# A fitted model's guesses (not first-principles results)

| formula | symmetry | method | interband ε2 (3 eV) |
|---|---|---|---|
| Ca₂Fe₃AuGa₄ | P4̄m2, #115 | ML-r²SCAN | 8.5 |
| VPS | Immm, #71 | ML-r²SCAN | 17.2 |